Rough figures, taken from calculations and perturbed at random

formula, space group, case, functional, result
beta-Ga2O3, C2/m, Ge on Ga's site next to interstitial H, approximate DFT-HSE06, binding energy (positive if they attract) (Ge_Ga(+1) + H_i(+1) → Ge_Ga–H_i(+2)) -0.41 eV
Si, -, Mnᵢ–Au_{Si}, approximate DFT-HSE06, binding energy (positive if they attract) (between neutral defects) 2.03 eV
alpha-Al₂O₃, R3̄c, Vac_{O}–Cl_{O}, approximate DFT-HSE06, binding energy (positive if they attract) (Cl_O(+1) + v_O(+2) → Cl_O–v_O(+3)) -0.41 eV
α-quartz SiO2, P3221, Al on Si's site next to Ge on Si's site, approximate DFT-HSE06, binding energy (positive if they attract) (Al_Si(+1) + Ge_Si(0) → Al_Si–Ge_Si(+1)) -0.3 eV